Er5Ga3 contact to aluminum nitride (000-1) / ML-DFT-r2SCAN / γ_int: 1.23 J m-2
lead(100)/ML germanium monosulfide junction / ML-r2SCAN+rVV10 with HSE06 band edges (remark: this method failed a lab check) / Schottky barrier Φ_n: 0.88 eV